Estimated by a model fitted to DFT

Within ML-DFT-HSE06, the K-Li pair (K_Hf–Li_i) in monoclinic HfO2 (space group P21/c) is found to have a pair binding energy for (K_Hf–Li_i) (q = +2) formed from K_Hf (q = +1) + Li_i (q = +1) (positive if bound) of 0.14 eV.